Learned estimates of DFT results

| Crystal | Space group | Case | Method | Remark | Result |
|---|---|---|---|---|---|
| LiZnGaSi3S3 | P21 | Si and Li on each other's sites, charge: 0 | ML-r2SCAN+rVV10 | - | defect formation energy E_form of a closely spaced antisite pair 2.29 eV |
| Ca3Pt2Sc7 | Cmmm | - | ML-r2SCAN meta-GGA | - | ω_p 1.87 eV |
| melt-quenched amorphous SiO2-GeO2-Al2O3 (30.4 mol% GeO2 and 4.7 mol% Al2O3, balance SiO2) | - | - | ML-r2SCAN+rVV10 | a learned potential made the glass | formation energy per atom -2.61 eV per atom |
| C9H14AgN5S3 | P6_3/m, #176 | - | ML-r2SCAN+rVV10 | - | hole effective mass 5.8 m_e |
| cubic ZrV2O7 | Pa-3, #205 | (100) surface plane | ML-r2SCAN meta-GGA | - | ionization energy 8.77 eV |
| orthorhombic GeSe(100)/trigonal BaMg2As2(0001) | - | - | ML-r2SCAN+rVV10 with HSE06 band edges | - | VBO (GeSe relative to BaMg2As2) -0.10 eV |
| Pd(111) on CdF2(110) (fluorite structure) | - | - | ML-r2SCAN+rVV10 | this method failed a lab check | work of interfacial separation per unit area 1.08 J/m² |
| ErMoB2 | I4_1md, #109 | - | ML-r2SCAN meta-GGA | - | ω_p 3.23 eV |
| ZnTe2 | Pa-3, #205 | - | ML-HSE06 hybrid DFT | - | predicted band-gap energy 0.84 eV |
| Zr5Hf2 | I4mm | (112) surface | ML-r2SCAN meta-GGA | - | E_vac − E_F 3.58 eV |
| 1L MoSSe (Se side down) supported on Ni(100) | - | - | ML-r2SCAN+rVV10 | - | unrelaxed work of separation W_sep 1.45 J/m² |
| BaCdZr2O6 | Imm2, #44 | (100) surface plane | an ML model of the study of adsorption in HSE06 (starting from r2SCAN's structures) | - | adsorption energy E_ads of F at the HSE06 level 0.63 eV |
| CaNiGe3 | Pm-3n | (221) surface | ML-RPBE | - | adsorption energy of atomic nitrogen at the GGA-RPBE level 0.42 eV |
| BL NbOsCl4 | - | - | ML-r2SCAN+rVV10 | this method failed a lab check | separation work 0.241 J/m² |
| a-Ni73Pd27 | - | - | ML-r2SCAN meta-GGA | a learned potential made the glass | ρ 9.95 g/cc |
| Ti2Si3 | P-4c2, #116 | - | ML-r2SCAN meta-GGA | - | rigidity modulus 107 GPa |
| Ba6Al2Bi | Immm, #71 | - | ML-r2SCAN meta-GGA | - | predicted band-gap energy 0.00 eV |
| MnRu2Al3 | P4/mmm | (110) surface | ML-r2SCAN meta-GGA | - | γ_surf 2.15 J/m² |
| Zn3InAlSe6 | R3m | - | ML-r2SCAN meta-GGA | - | electronic dielectric constant 6.40 |
| WGeAg | C2/m | (110) surface | ML-GGA-PBEsol | - | E_vac − E_F 4.59 eV |
| Ta2Si/AlGaN2(0001) | - | - | ML-r2SCAN with HSE06 band edges | this method failed a lab check | φ_Bn 1.04 eV |
| Ta3Nb4VIn4C4 | P4/nbm, #125 | - | ML-r2SCAN meta-GGA | - | E_form -0.44 eV per atom |
| Sr2Y3O3N2 | I4/mmm | - | ML-r2SCAN+rVV10 | - | E_form -2.64 eV per atom |
| GaInP2S8 | P2/c | - | ML-r2SCAN and r2SCAN+rVV10 | - | electronic dielectric constant 4.82 |